Calculated results with some random noise added

compound  space group  case  method  remark  (0/-) thermodynamic transition level above the valence band edge [eV]
o-HfO$_{2}$  Pca2$_{1}$  (Al$_{\mathrm{Hf}}$ + Mg$_{\mathrm{Hf}}$) complex  approximate HSE06  the host may rearrange around Al_Hf–Mg_Hf(0); the host may rearrange around Al_Hf–Mg_Hf(-1)  1.32